Machine-learning estimates, not calculations

Pmmn Cu$_3$Sn(100)/Cmcm Al$_2$TiO$_5$(010) stack / estimated r2SCAN+rVV10 (remark: this method failed a lab check: work of separation) / W$_{sep}$ 0.6 J m⁻²
interface between Be(0001) and MoB(110) (α-MoB structure) / estimated r2SCAN+rVV10 (remark: this method has passed no lab check, and failed one on pairs that react) / W$_{sep}$ 3.3 J m⁻²
Fd$\bar{3}$m Ge(110)/I4$_1$/a SrAu$_2$O$_4$(110) stack / estimated r2SCAN+rVV10 / W$_{sep}$ 2.6 J m⁻²
Fm$\bar{3}$m TiC(100)/Cmcm CaAg(111) stack / estimated r2SCAN+rVV10 / W$_{sep}$ 1.6 J m⁻²
P4/nmm LiOH(001)/Pbca HfO$_2$(001) stack / estimated r2SCAN+rVV10 / W$_{sep}$ 0.4 J m⁻²
Pmmn CuTe(001)/Im$\bar{3}$m Na(100) stack / estimated r2SCAN+rVV10 / W$_{sep}$ 1 J m⁻²
Cmcm LaRh(001)/P$\bar{4}$m2 AlInP$_2$(112) [zincblende (110)] stack / estimated r2SCAN+rVV10 (remark: this method failed a lab check: work of separation) / W$_{sep}$ 2.1 J m⁻²
Pmmn Cu$_3$Ge(001)/P6/mmm YSi$_2$(10$\bar{1}$1) stack / estimated r2SCAN+rVV10 / W$_{sep}$ 2.1 J m⁻²
P4$_2$/nmc Nb$_4$O$_5$(100)/F$\bar{4}$3m ZnSe(110) stack / estimated r2SCAN+rVV10 (remark: this method failed a lab check: work of separation) / W$_{sep}$ 1.8 J m⁻²
P-3m1 Sb2Te(0001) on Pnma Ir2Si(010) / estimated r2SCAN+rVV10 / W$_{sep}$ 1.6 J m⁻²
Im$\bar{3}$m Li(111)/Fm$\bar{3}$m LaS(100) stack / estimated r2SCAN+rVV10 / W$_{sep}$ 0.8 J m⁻²
R$\bar{3}$m B$_6$P(0001)/Fm$\bar{3}$m GeTe(100) stack / estimated r2SCAN+rVV10 / W$_{sep}$ 2.3 J m⁻²
P$\bar{6}$2m TaN(11$\bar{2}$0)/Pm$\bar{3}$m FeNi$_3$(110) stack / estimated r2SCAN+rVV10 / W$_{sep}$ 2.9 J m⁻²
Fm-3m InTe(100) on Fm-3m LaS(100) / estimated r2SCAN+rVV10 / W$_{sep}$ 1.2 J m⁻²
P6/mmm NdGa$_2$(0001)/P$\bar{3}$m1 MgO$_2$H$_2$(0001) stack / estimated r2SCAN+rVV10 (remark: this method failed a lab check: work of separation) / W$_{sep}$ 0.9 J m⁻²
Pm-3m ErMg(110) on Cmcm DyCl3(021) / estimated r2SCAN+rVV10 (remark: this method failed a lab check: work of separation) / W$_{sep}$ 1.5 J m⁻²
interface between Be(0001) and B-ended AlB$_2$(0001) (aluminium diboride structure) / estimated r2SCAN+rVV10 (remark: this method has passed no lab check, and failed one on pairs that react) / W$_{sep}$ 3 J m⁻²
P-31c Ti6O(10-10) on P2/c MgWO4(010) / estimated r2SCAN+rVV10 (remark: this method failed a lab check: work of separation) / W$_{sep}$ 2.5 J m⁻²
P4/mmm FePt(001)/P$\bar{3}$m1 La$_2$O$_3$(01$\bar{1}$1) stack / estimated r2SCAN+rVV10 (remark: this method failed a lab check: work of separation) / W$_{sep}$ 1.3 J m⁻²
I$\bar{4}$2d CuGaSe$_2$(101)/F$\bar{4}$3m CdS(110) stack / estimated r2SCAN+rVV10 / W$_{sep}$ 0.5 J m⁻²
P42/mnm IrO2(110) on I4/mcm RbN3(001) / estimated r2SCAN+rVV10 (remark: this method failed a lab check: work of separation) / W$_{sep}$ 1.5 J m⁻²
Fm$\bar{3}$m NbN(100)/Fm$\bar{3}$m SrTe(100) stack / estimated r2SCAN+rVV10 (remark: this method failed a lab check: work of separation) / W$_{sep}$ 0.7 J m⁻²
R$\bar{3}$m TlErS$_2$(0001)/P$\bar{3}$m1 MgBr$_2$(0001) stack / estimated r2SCAN+rVV10 / W$_{sep}$ 0.2 J m⁻²
R$\bar{3}$ NiTiO$_3$(0001)/P6$_3$/mmc SrCuAs(0001) stack / estimated r2SCAN+rVV10 / W$_{sep}$ 2.1 J m⁻²
Im$\bar{3}$m Li(110)/I$\bar{4}$ Ti$_3$Ge(101) stack / estimated r2SCAN+rVV10 / W$_{sep}$ 1.8 J m⁻²
R$\bar{3}$m BaSiF$_6$(10$\bar{1}$0)/I4/mcm Ba$_3$SiO$_5$(001) stack / estimated r2SCAN+rVV10 / W$_{sep}$ 0.8 J m⁻²
I$\bar{4}$ Zr$_3$Te(100)/P4/nmm Ba$_2$OTe(001) stack / estimated r2SCAN+rVV10 (remark: this method failed a lab check: work of separation) / W$_{sep}$ 0.9 J m⁻²
P6322 Ni3N(10-11) on Pnma Mg2SiO4(100) / estimated r2SCAN+rVV10 (remark: this method failed a lab check: work of separation) / W$_{sep}$ 1.6 J m⁻²
P6$_3$/mmc MnSb(10$\bar{1}$0)/Pm$\bar{3}$m LiTl(110) stack / estimated r2SCAN+rVV10 / W$_{sep}$ 1.1 J m⁻²
P4/mmm FePd(001)/Fm$\bar{3}$m KF(100) stack / estimated r2SCAN+rVV10 (remark: this method failed a lab check: work of separation) / W$_{sep}$ 1 J m⁻²
Fm-3m NdTe(100) on Pm-3m PrCd(100) / estimated r2SCAN+rVV10 / W$_{sep}$ 1.4 J m⁻²
Fm$\bar{3}$m GeTe(110)/Fddd SrN$_6$(011) stack / estimated r2SCAN+rVV10 / W$_{sep}$ 0.4 J m⁻²